Estimates, from a fitted model

Table. ML-estimated thermal conductivity [W/(m K)].
GdLiO8W2: 3.0
Gd9Nb3ZnB2O25: 1.5
Dy3Nb0.96Ta0.04O7: 1.0
Ge1 Pb3 S8: 1.0
Sm2GeS5 (Pbam): 1.3
K6 Nb1 P4 Tl1: 1.0
Sn1 Te4 V2: 1.2
Cu0.75Li0.004Ag0.196InTe2: 1.9
Ho3 K1 P6 Si2: 2.7
Li1 Te2 Yb1: 1.3
Ge1 K2 O3: 2.5
Zn0.06Mg0.94Se (No. 186): 4.4
Bi1 Ni1 O1 Se1: 2.9
NdFe4Si2ClO9: 2.3
Cl3 Tl1: 0.77
Ir0.01PdRh0.99: 100
Li1 Rb1 Se1: 1.6
Co1 Ge1 Mn3 O9: 4.9
LuS2: 2.8
Si1 Te3 Y1: 1.5
Mg1.06Tm0.001S0.939O4: 4.8
Al0.81B0.19N: 12
Ba3 Cl2 P2 Zn1: 1.0
KBaBi: 1.1